Surrogate-model predictions

According to ML-r2SCAN+rVV10, I4/mmm Mn2Au(001) on Pm-3m MgAg(111) has a work of separation of 2.28 J/m².
At the ML-r2SCAN+rVV10 level, P21 HfZrO4(001) [ferroelectric hafnia (100)] on Pnnm InS(100) shows a work of separation of 0.67 J/m².
At the ML-r2SCAN+rVV10 level, the P6$_{3}$/mmc Ti$_{2}$AlN(0001)/P6/mmm TiB$_{2}$(0001) interface shows a work of separation of 8.42 J/m².
At the ML-r2SCAN+rVV10 level, Pm-3m MgAg(100) on Fm-3m SnTe(110) (remark: this method failed a lab check: work of separation) shows a work of separation of 1.01 J/m².
According to ML-r2SCAN+rVV10, I41/amd MoB(001) on Im-3m Na(100) has a work of separation of 1.35 J/m².
At the ML-r2SCAN+rVV10 level, the Pnma BiF$_{3}$(100)/P6$_{3}$mc MgTe(10$\bar{1}$0) interface shows a work of separation of 1.12 J/m².
At the ML-r2SCAN+rVV10 level, the Pnnm CrB$_{4}$(001)/I4/mmm Ca$_{4}$As$_{2}$O(101) interface (remark: this method failed a lab check: work of separation) shows a work of separation of 1.8 J/m².
At the ML-r2SCAN+rVV10 level, Ni(001) on an Al$_{2}$O$_{3}$(100) (β-gallia structure) substrate (remark: this method failed a lab check: a work of adhesion's change between two substrates) shows a work of separation of 0.9 J/m².
According to ML-r2SCAN+rVV10, the C222$_{1}$ BaNb$_{2}$O$_{6}$(001)/P4$_{2}$/mnm TiO$_{2}$(100) interface has a work of separation of 0.68 J/m².
At the ML-r2SCAN+rVV10 level, Be(0001) on a Ta$_{3}$N$_{5}$(110) (pseudobrookite type) substrate (remark: this method failed its lab check) shows a work of separation of 1.56 J/m².
At the ML-r2SCAN+rVV10 level, the P4/mmm TiAl(110)/Pm$\bar{3}$m SmRh(110) interface shows a work of separation of 2.89 J/m².
According to ML-r2SCAN+rVV10, the Pnma IrSi(010)/Cmcm NbB(010) interface has a work of separation of 4.27 J/m².
According to ML-r2SCAN+rVV10, the P6$_{3}$/mmc Ti$_{2}$GaC(10$\bar{1}$0)/Fd$\bar{3}$m HfMo$_{2}$(110) interface has a work of separation of 3.48 J/m².
According to ML-r2SCAN+rVV10, Ga(010) on a BaSO$_{4}$(100) (baryte type) substrate (remark: this method failed a lab check: a work of adhesion's change between two substrates) has a work of separation of 0.57 J/m².
At the ML-r2SCAN+rVV10 level, W(110) on an YB$_{2}$(10$\bar{1}$1) (aluminium diboride type) substrate (remark: this method has passed no lab check, and failed one on pairs that react) shows a work of separation of 3.52 J/m².
According to ML-r2SCAN+rVV10, the P6/mmm HfB$_{2}$(11$\bar{2}$0)/I$\bar{4}$2m Ag$_{2}$BaGeS$_{4}$(100) interface (remark: this method failed a lab check: work of separation) has a work of separation of 1.76 J/m².
According to ML-r2SCAN+rVV10, R-3m LiCoO2(10-14) on P42/mnm SnO2(101) has a work of separation of 1.51 J/m².
According to ML-r2SCAN+rVV10, the Pm$\bar{3}$m NbIr$_{3}$(110)/P2$_{1}$/m In$_{6}$S$_{7}$(100) interface (remark: this method failed a lab check: work of separation) has a work of separation of 2.88 J/m².
At the ML-r2SCAN+rVV10 level, the Fm$\bar{3}$m Al(110)/F$\bar{4}$3m BeTe(111)B interface (remark: this method failed a lab check: work of separation) shows a work of separation of 0.95 J/m².
According to ML-r2SCAN+rVV10, the Fd$\bar{3}$m LaRu$_{2}$(100)/Fm$\bar{3}$m PtSn$_{2}$(111) interface has a work of separation of 2.41 J/m².
According to ML-r2SCAN+rVV10, the Cmcm VB(010)/P2$_{1}$3 PdGa(100) interface has a work of separation of 3.47 J/m².
According to ML-r2SCAN+rVV10, Ca(001) on a MgF$_{2}$(100) (rutile type) substrate (remark: this method failed a lab check: a work of adhesion's change between two substrates) has a work of separation of 0.51 J/m².
At the ML-r2SCAN+rVV10 level, the Im$\bar{3}$m V(110)/I4/mcm W$_{5}$Si$_{3}$(110) interface shows a work of separation of 5.26 J/m².
According to ML-r2SCAN+rVV10, R-3 ScCl3(0001) on Fm-3m PbSe(110) has a work of separation of 0.22 J/m².